# Estimates from a network trained on simulations for real and hypothetical materials

Pt3Ir4Bi6Sc6Ca3 (space group P4mm) by ML-r2SCAN+rVV10 → spectral reflectance R(λ) at 450 nm 46.3 %
YAg2Cs3F9 (space group P-3m1) by ML-r²SCAN → spectral reflectance R(λ) at 450 nm 5.0 %
Y3Ge2C (space group Cmmm) by ML-r²SCAN → spectral reflectance R(λ) at 450 nm 42.3 %
Ag6Ga6InTlMg2 (space group P4/mmm) by ML-r²SCAN → spectral reflectance R(λ) at 450 nm 77.5 %
Ni2ScSb2 (space group C2/m) by ML-r²SCAN → spectral reflectance R(λ) at 450 nm 46.6 %
Al2Zn2PPd15 (space group Pnnn) by ML-r²SCAN → spectral reflectance R(λ) at 450 nm 57.4 %
delta-Ce11O20 by ML-r2SCAN+U → spectral reflectance R(λ) at 450 nm 18.9 %
Y6Ge2PSe3 (space group P-3m1) by ML-r2SCAN+rVV10 → spectral reflectance R(λ) at 450 nm 31.1 %
Bi12Tm11Te2As6S18 (space group Cm) by ML-r²SCAN → spectral reflectance R(λ) at 450 nm 39.4 %
AlMoSi2 (space group Pbam) by ML-r²SCAN → spectral reflectance R(λ) at 450 nm 45.6 %
GaPdNb2 (space group P4/mmm) by ML-r²SCAN → spectral reflectance R(λ) at 450 nm 52.0 %
LaAg3 (space group Fm-3m) by ML-r²SCAN → spectral reflectance R(λ) at 450 nm 44.4 %
Lu4V3Co19Ge26 (space group P6/mmm) by ML-r²SCAN → spectral reflectance R(λ) at 450 nm 45.5 %
In5Zn8Sr2Ba2 (space group Cmcm) by ML-r²SCAN → spectral reflectance R(λ) at 450 nm 62.3 %
PtPd5Sn2 (space group Pbam) by ML-r²SCAN → spectral reflectance R(λ) at 450 nm 63.0 %
Zn3Sc16Zr5C14 (space group P-4m2) by ML-r²SCAN → spectral reflectance R(λ) at 450 nm 38.6 %
Pr18Zn22TePt2 (space group P3m1) by ML-r²SCAN → spectral reflectance R(λ) at 450 nm 54.9 %
TcPd3Zn4 (space group C2/c) by ML-r²SCAN → spectral reflectance R(λ) at 450 nm 55.6 %
Ti2GaN (space group Cmcm) by ML-r²SCAN → spectral reflectance R(λ) at 450 nm 50.5 %
AgMgCr (space group P4/nmm) by ML-r²SCAN → spectral reflectance R(λ) at 450 nm 61.0 %
Al4Hf3Si6 (space group R-3m) by ML-r²SCAN → spectral reflectance R(λ) at 450 nm 50.5 %
GaLa6B3Se2 (space group P-4m2) by ML-r2SCAN+rVV10 → spectral reflectance R(λ) at 450 nm 37.7 %
BiPt4Rb4 (space group I4/mmm) by ML-r²SCAN → spectral reflectance R(λ) at 450 nm 37.9 %
Ga3Er (space group Pm-3m) by ML-r²SCAN → spectral reflectance R(λ) at 450 nm 72.4 %
AlNiCu2Sr (space group Imm2) by ML-r²SCAN → spectral reflectance R(λ) at 450 nm 59.0 %
Sc6CO2N3 (space group C2/m) by ML-r²SCAN → spectral reflectance R(λ) at 450 nm 25.3 %
In12Ti5La5 (space group Imma) by ML-r²SCAN → spectral reflectance R(λ) at 450 nm 52.4 %
V-phase AlSc2Si2 by ML-r²SCAN → spectral reflectance R(λ) at 450 nm 51.8 %
In2Co4Y3 (space group C2/m) by ML-r²SCAN → spectral reflectance R(λ) at 450 nm 50.5 %
Sr2Yb4GaGe3 (space group P-4m2) by ML-r²SCAN → spectral reflectance R(λ) at 450 nm 43.9 %
Ti4Y8PSe3 (space group R-3m) by ML-r²SCAN → spectral reflectance R(λ) at 450 nm 40.5 %
Sc3YSiGe2B3 (space group P-3m1) by ML-r²SCAN → spectral reflectance R(λ) at 450 nm 45.9 %